Machine-learning estimates, not calculations

BaCu₄S₃(010) [Cmcm]/yttrium fluorosulfide (0001) [P6₃/mmc] interface by ML-r2SCAN+rVV10 => ideal work of separation (W_sep) 0.8 J m-2
Pm-3n Nb3Te(110) on Pm-3m ErMg(110) by ML-r2SCAN+rVV10 => ideal work of separation (W_sep) 3.1 J m-2
P63/mmc PtSb(10-10) on P-6m2 MoC(10-10) by ML-r2SCAN+rVV10 => ideal work of separation (W_sep) 1.9 J m-2
copper(111) [Fm3̄m]/silver molybdate (111) [Fd3̄m] interface by ML-r2SCAN+rVV10 (remark: this method failed a lab check: work of separation) => ideal work of separation (W_sep) 1.2 J m-2
indium nitride (101̄0) [P6₃mc]/barium telluride (100) [Fm3̄m] interface by ML-r2SCAN+rVV10 => ideal work of separation (W_sep) 0.8 J m-2
vanadium nitride (100) [Fm3̄m]/Y₅Si₃(101̄0) [P6₃/mcm] interface by ML-r2SCAN+rVV10 => ideal work of separation (W_sep) 2.3 J m-2
P63/mcm Ti5Si3(10-10) on Cmc21 Rb2S3(010) by ML-r2SCAN+rVV10 (remark: this method failed a lab check: work of separation) => ideal work of separation (W_sep) 3.3 J m-2
Zr-terminated calcium zirconate (010) (orthorhombic perovskite type) with a lead(001) overlayer by ML-r2SCAN+rVV10 (remark: this method failed a lab check: a work of adhesion's change between two substrates) => separation work 0.5 J m-2
Hf₅Te₄(100) [I4/m]/Sr₃P₄(010) [Fdd2] interface by ML-r2SCAN+rVV10 (remark: this method failed a lab check: work of separation) => ideal work of separation (W_sep) 0.7 J m-2
divanadium carbide (110) (ζ-Fe2N type) with a gold(001) overlayer by ML-r2SCAN+rVV10 (remark: this method has passed no lab check, and failed one on pairs that react) => separation work 3.5 J m-2
GeAsSe(001) [Pnna]/indium fluoride (101̄4) [R3̄c] interface by ML-r2SCAN+rVV10 => ideal work of separation (W_sep) 0.4 J m-2
TmAu(111) [Pm3̄m]/ThRh₃(111) [Pm3̄m] interface by ML-r2SCAN+rVV10 => ideal work of separation (W_sep) 3.1 J m-2
titanium disilicide (111) [Fddd]/Ti₂AlN(0001) [P6₃/mmc] interface by ML-r2SCAN+rVV10 => ideal work of separation (W_sep) 3.9 J m-2
Nb₃S₄(112̄0) [P6₃/m]/MgAg(100) [Pm3̄m] interface by ML-r2SCAN+rVV10 => ideal work of separation (W_sep) 1.2 J m-2
rhodium(III) oxide (100) [Pbcn]/calcium oxide (100) [Fm3̄m] interface by ML-r2SCAN+rVV10 => ideal work of separation (W_sep) 1.3 J m-2
P-6m2 ZrTe(10-10) on Pnma Sr2Ge(100) by ML-r2SCAN+rVV10 (remark: this method failed a lab check: work of separation) => ideal work of separation (W_sep) 0.9 J m-2